According to ML-r²SCAN+rVV10, against HSE06's band edges, F_O in phosphorus trioxide (P2O3) (#56) has a distance of the deepest charge transition level from the closer band edge of 2.07 eV.
At the ML-r²SCAN, against HSE06's band edges level, Sb on Te's site in Si19Te8 (R3c) shows a distance of the deepest charge transition level from the closer band edge of 0.404 eV.
At the ML-r²SCAN, against HSE06's band edges level, K_Ba in Ba2HfTiN4 (#2) shows a distance of the deepest charge transition level from the closer band edge of 0.375 eV.
At the ML-r²SCAN, against HSE06's band edges level, P_i in aluminum molybdate (Al2Mo3O12) (#60) shows a distance of the deepest charge transition level from the closer band edge of 2.48 eV.
According to ML-r²SCAN, against HSE06's band edges, interstitial H in Tm2O2Se (P-3m1) (remark: 4f levels left out) has a distance of the deepest charge transition level from the closer band edge of 1.00 eV.
At the ML-r²SCAN, against HSE06's band edges level, Cr_In in indium molybdate (In2Mo3O12) (#7) shows a distance of the deepest charge transition level from the closer band edge of 1.59 eV.
According to ML-r²SCAN+rVV10, against HSE06's band edges, Ni on Sn's site in MgIn2SnAs4 (I-42m) has a distance of the deepest charge transition level from the closer band edge of 0.285 eV.
According to ML-r²SCAN, against HSE06's band edges, Sb vacancy in BaSb2O6 (P-31m) has a distance of the deepest charge transition level from the closer band edge of 2.37 eV.
According to ML-r²SCAN+rVV10, against HSE06's band edges, vanadium at the Zr position in ZrSnO3 (#148) has a distance of the deepest charge transition level from the closer band edge of 0.99 eV.
According to ML-r²SCAN+rVV10, against HSE06's band edges, Mg_i in Li3InPd2O6 (#12) has a distance of the deepest charge transition level from the closer band edge of 1.00 eV.
According to ML-r²SCAN, against HSE06's band edges, F_i in ordered CdSe0.25S0.75 (#31) has a distance of the deepest charge transition level from the closer band edge of 0.52 eV.
At the ML-r²SCAN, against HSE06's band edges level, Tc_Al in aluminum tantalate (AlTaO4) (#30) shows a distance of the deepest charge transition level from the closer band edge of 2.47 eV.
At the ML-r²SCAN+rVV10, against HSE06's band edges level, interstitial H in AgAu2TaSe4 (P-42m) shows a distance of the deepest charge transition level from the closer band edge of 0.56 eV.
At the ML-r²SCAN, against HSE06's band edges level, Bi_U in Na2UTeO7 (#40) shows a distance of the deepest charge transition level from the closer band edge of 1.43 eV.
At the ML-r²SCAN, against HSE06's band edges level, Na_i in strontium metasilicate (SrSiO3) (#15) shows a distance of the deepest charge transition level from the closer band edge of 0.89 eV.
At the ML-r²SCAN+rVV10, against HSE06's band edges level, Pt on Ga's site in AlGaSb2 (P-4m2) shows a distance of the deepest charge transition level from the closer band edge of 0.407 eV.